Machine-learning estimates, not calculations

Task: estimate the ML-HSE06 result for Zr on C's site next to interstitial C in diamond (remark: shallow levels aren't counted).
Answer: +1/0 thermodynamic level (from VBM) 1.23 eV